Task: estimate the ML-HSE06 hybrid DFT result for Cl on O's site in MgZn2BeO4 [Pmn21] (remark: further charges may be stable).
Answer: E(+1/0) - E_VBM 4.2 eV

Task: estimate the ML-r2SCAN+rVV10 with HSE06 band edges result for the PbBr2(001)/CuScO2(11-20) heterojunction.
Answer: valence-band edge of PbBr2 above that of CuScO2 -1.3 eV

Task: estimate the ML-r2SCAN+rVV10 result for a ZrSiS contact to ML MoSSe (Se side down).
Answer: work of adhesion W_adh for rigid separation 0.3 J m⁻²

Task: estimate the ML-r2SCAN with hybrid band edges result for the a-CaO/SiGe interface (remark: a learned potential made the glass; this method failed a lab check).
Answer: conduction-band edge of CaO above that of SiGe 1.4 eV

Q: What does an ML model of a dielectric-dependent hybrid + SOC give for the β-Ga2O3–β-Al0.75In0.5Ga0.75O3 heterointerface, (010) orientation, at the in-plane lattice constant of β-Al1.25In0.5Ga0.25O3 (remark: this method failed a lab check)?
A: The conduction-band edge of β-Al0.75In0.5Ga0.75O3 above that of β-Ga2O3 is 0.0 eV.

Task: estimate the ML-r2SCAN meta-GGA result for TlMoAsO6 [C2].
Answer: hole effective mass 1.4 mₑ

Q: What does ML-r2SCAN with HSE06 band edges give for Dy on a 3C-SiC(110) substrate (remark: this method failed a lab check; 4f levels left out)?
A: The n-type barrier height is 0.7 eV.

Task: estimate the ML-r2SCAN meta-GGA result for crystalline Ti3Pt/a-ZrO2, with 4.5 O/nm² at the interface (remark: a learned potential made the glass).
Answer: work of adhesion Wad for rigid separation 4.4 J m⁻²